Estimates for ideal, clean interfaces

| compound | functional | remark | result |
|---|---|---|---|
| film of cubic Co$_{2}$MnGa (100) on bcc W (110) | ML-predicted r²SCAN+rVV10 | - | work of interfacial separation 5.41 J/m² |
| P-6m2 TaN(11-20) on P4/mmm TiAl(001) | ML-predicted r²SCAN+rVV10 | - | work of interfacial separation 4.87 J/m² |
| film of orthorhombic YSi (111) on monoclinic ZnV$_{2}$O$_{6}$ (10$\bar{1}$) | ML-predicted r²SCAN+rVV10 | this method failed a lab check: work of separation | work of interfacial separation 2.01 J/m² |
| film of half-Heusler LiAlGe (110) on rhombohedral RbHoSe$_{2}$ (10$\bar{1}$4) | ML-predicted r²SCAN+rVV10 | - | work of interfacial separation 0.71 J/m² |
| Fm-3m Au(100) on P-3m1 Ti2O(10-10) | ML-predicted r²SCAN+rVV10 | - | work of interfacial separation 4.33 J/m² |
| film of bcc Mo (110) on tetragonal CuInS$_{2}$ (101) | ML-predicted r²SCAN+rVV10 | this method failed a lab check: work of separation | work of interfacial separation 2.72 J/m² |
| film of hexagonal Ta$_{3}$AlC$_{2}$ (0001) on kagome CoSn (20$\bar{2}$1) | ML-predicted r²SCAN+rVV10 | - | work of interfacial separation 3.97 J/m² |
| K(110) on HfO2(001) (tetragonal zirconia structure) | ML-predicted r²SCAN+rVV10 | this method failed a lab check: a work of adhesion's change between two substrates | work of separation (WoS) 0.76 J/m² |